Estimates for ideal, clean interfaces

estimated r2SCAN+rVV10 run on CoAl(110) (Pm-3m) covered by ScAs(100) (Fm-3m) finished: work of interfacial separation = 2.2 J/m2